Machine-learning estimates, not calculations

When P63/mmc Ti(0001) on I4/mcm Nb5Ge3(101) is calculated with estimated r2SCAN+rVV10, the work per unit area to separate the interface into two free surfaces is 4.42 J/m2.

We ran estimated r2SCAN+rVV10 on the Co2Si-structured Ni₂Si (101)/In (101) interface (remark: this method has passed no lab check, and failed one on pairs that react) and found that its reversible work per unit area to separate the interface into two free surfaces is 2.06 J/m2.

We ran estimated r2SCAN+rVV10 on a TiSi (001)/Ti₃Ge (101) stack and found that its work per unit area to separate the interface into two free surfaces is 3.18 J/m2.

We ran estimated r2SCAN+rVV10 on P63/mmc Mg(10-10) on I-42d CuAlTe2(103) (remark: this method failed a lab check: work of separation) and found that its work per unit area to separate the interface into two free surfaces is 0.96 J/m2.

When a TbTe (100)/V₂GaC (0001) stack is calculated with estimated r2SCAN+rVV10, the work per unit area to separate the interface into two free surfaces is 2.34 J/m2.

When a Hf₅Ge₃ (0001)/PrH₂ (111) stack is calculated with estimated r2SCAN+rVV10, the work per unit area to separate the interface into two free surfaces is 1.97 J/m2.

When an Ag₂F (011̄1)/Mo (100) stack is calculated with estimated r2SCAN+rVV10, the work per unit area to separate the interface into two free surfaces is 2.97 J/m2.

We ran estimated r2SCAN+rVV10 on the rhombohedral MoB2-structured MoB₂ (011̄2)/Sb (0001) interface (remark: this method has passed no lab check, and failed one on pairs that react) and found that its reversible work per unit area to separate the interface into two free surfaces is 1.38 J/m2.

When a rhombohedral LaAlO₃ (011̄2)/Gd₃NbO₇ (010) stack is calculated with estimated r2SCAN+rVV10, the work per unit area to separate the interface into two free surfaces is 3.07 J/m2.

We ran estimated r2SCAN+rVV10 on a MoO₃ (100)/Ag₂BaSnS₄ (100) stack and found that its work per unit area to separate the interface into two free surfaces is 0.32 J/m2.

We ran estimated r2SCAN+rVV10 on a CoPt (001)/ZrPtGe (100) stack and found that its work per unit area to separate the interface into two free surfaces is 4.71 J/m2.

We ran estimated r2SCAN+rVV10 on a V (111)/PdTe (101̄0) stack and found that its work per unit area to separate the interface into two free surfaces is 3.33 J/m2.

We ran estimated r2SCAN+rVV10 on a HfS₂ (0001)/LaOF (101) stack and found that its work per unit area to separate the interface into two free surfaces is 0.35 J/m2.

When a PrPt₂ (111)/YScO₃ (110) stack is calculated with estimated r2SCAN+rVV10 (remark: this method failed a lab check: work of separation), the work per unit area to separate the interface into two free surfaces is 2.16 J/m2.

When Fm-3m NiSi2(111) on R-3m NaHoS2(0001) is calculated with estimated r2SCAN+rVV10 (remark: this method failed a lab check: work of separation), the work per unit area to separate the interface into two free surfaces is 0.4 J/m2.

When Fd-3m TiW(100) [bcc (100)] on P63/mmc AuSn(10-11) is calculated with estimated r2SCAN+rVV10, the work per unit area to separate the interface into two free surfaces is 3.42 J/m2.